# Neural-network predictions for possibly hypothetical materials (not first-principles results)

Q: What does ML-DFT-r2SCAN give for Rb$_{2}$CdGeSe$_{2}$S$_{2}$ (Fmm2)?
A: The elastic constant (C11) is 41 GPa.

Q: What does ML-DFT-r2SCAN give for CaMg$_{4}$Ga$_{2}$ (P4$_{2}$/mnm)?
A: The elastic constant (C11) is 75 GPa.

Q: What does ML-DFT-r2SCAN give for La3Ru2In7 (Cmmm)?
A: The elastic constant (C11) is 110 GPa.

Q: What does ML-DFT-r2SCAN give for Cu$_{3}$Tc$_{2}$Ir$_{6}$Pt (P6$_{3}$/mmc)?
A: The elastic constant (C11) is 526 GPa.

Q: What does ML-r2SCAN+rVV10 give for Cu$_{2}$InSe$_{3}$ (Cc)?
A: The elastic constant (C11) is 99 GPa.

Q: What does ML-DFT-r2SCAN give for Sc$_{3}$CoTc$_{3}$Pd$_{18}$Au$_{3}$ (P4/mmm)?
A: The elastic constant (C11) is 251 GPa.

Task: estimate the ML-r2SCAN+rVV10 and r2SCAN result for Sr4Sb2O (I4mm).
Answer: elastic constant (C11) 94 GPa

Task: estimate the ML-DFT-r2SCAN result for TiCuAuP (P4/nmm).
Answer: elastic constant (C11) 203 GPa

Task: estimate the ML-DFT-r2SCAN result for Nb$_{3}$P$_{4}$Ru$_{3}$Br$_{2}$ (I4/mmm).
Answer: elastic constant (C11) 195 GPa

Q: What does ML-DFT-r2SCAN give for ScMn$_{6}$Al$_{6}$ (Imm2)?
A: The elastic constant (C11) is 216 GPa.

Q: What does ML-DFT-r2SCAN give for RbCa$_{2}$(N$_{3}$)$_{5}$ (Amm2)?
A: The elastic constant (C11) is 69 GPa.

Task: estimate the ML-DFT-r2SCAN result for HfAl4Co2NiPt (I4/mmm).
Answer: elastic constant (C11) 296 GPa